Compound & Symmetry & Functional & Result \\
\hline
In2HfF6 & R-3 & ML-r2SCAN & r2SCAN gap without the coupling 2.99 eV \\
Co5Ni & #65 & ML-r2SCAN & Young's modulus 247 GPa \\